Within ML-r²SCAN, BaPd2In (R-3m) is found to have an elastic constant C12 of 52 GPa.

Sr₂Au₃CuGa₄ (P4̄m2, No. 115) was studied in ML-r²SCAN, where its elastic constant C12 equals 41 GPa.

La₃PtGe₂Sn₃ (P6̄2m, No. 189) was studied in ML-r²SCAN, where its elastic constant C12 equals 65 GPa.

Within ML-r²SCAN, SrYAg₂P₂ (P3̄m1, No. 164) is found to have an elastic constant C12 of 69 GPa.

Ba3SrTa2IrO12 (P4/mmm) was studied in ML-r²SCAN, where its elastic constant C12 equals 85 GPa.

Ag₅AuZn₆ (Cmmm, No. 65) was studied in ML-r²SCAN, where its elastic constant C12 equals 68 GPa.

Pd₃CuMn (Cmcm, No. 63) was studied in ML-r²SCAN, where its elastic constant C12 equals 145 GPa.

Ag₂TiGa₂O₆ (C2/m, No. 12) was studied in ML-r²SCAN, where its elastic constant C12 equals 88 GPa.

CaNiGeO₄ (Imma, No. 74) was studied in ML-r²SCAN, where its elastic constant C12 equals 86 GPa.

Sr₆La₆LuV₃O₂₄ (C2/m, No. 12) was studied in ML-r²SCAN, where its elastic constant C12 equals 84 GPa.

HfMgZn₂ (Cmcm, No. 63) was studied in ML-r²SCAN, where its elastic constant C12 equals 55 GPa.

Within ML-r²SCAN, Mg4PdPt15 (P-3m1) is found to have an elastic constant C12 of 177 GPa.